β-AlGaO3/β-Al1.5In0.5O3, strained to β-Ga2O3 (010)
functional: an ML model of a dielectric-dependent hybrid + spin-orbit coupling
remark: this method failed a lab check
electron barrier from the first layer into the second: -0.3 eV

KNbO3/PbSn0.5Ti0.5O3 on La0.5Bi0.5Al0.25In0.75O3(001)
functional: an ML model of a dielectric-dependent hybrid + spin-orbit coupling
remark: this method failed a lab check
electron barrier from the first layer into the second: 0.9 eV